Estimates, from a fitted model

For each compound: ML-estimated enthalpy of formation [eV/atom]; ML-estimated volume per atom [Å³]; ML-estimated Debye temperature [K]
Cl$_7$Cs$_5$Ni: -1.95 35.6 140
Nd5W3: 0.11 26.2 160
K3LiMo2O8: -2.23 16.86 280
HfAl$_{0.91}$Zn$_{2.09}$: -0.40 16.37 370
SWO5: -1.70 14.21 270
O$_4$SSr$_2$: -2.71 15.19 360
K6Si2PdF16: -3.11 15.31 300
HoN2: -1.14 11.72 420
Bi2MnO4: -1.50 16.09 240
FOTb: -4.21 13.45 410
NdMn$_{0.6}$Zn$_{0.4}$O$_{2.968}$: -2.91 11.62 420
Pr$_5$Sn$_3$: -0.79 31.2 210
Br$_3$N: 0.20 29.6 120
Cl6KRb2Y: -2.45 32.9 190
Ni$_6$Sb$_5$: -0.31 16.65 310
GeS$_4$Sn: -0.46 25.4 220
AsNdO$_3$: -2.72 13.91 360
Gd$_2$GeO$_5$: -3.21 14.13 360
Eu$_3$Pr: -0.09 44.7 120
BeF$_{12}$Nb$_2$: -3.23 14.11 280
N$_4$WY$_3$ (P2/c): -1.54 13.58 480
ZnLiH3: -0.19 8.87 480
InNbO$_9$SZn$_2$: -2.01 13.12 360
Mg$_3$Si$_4$: -0.07 19.43 470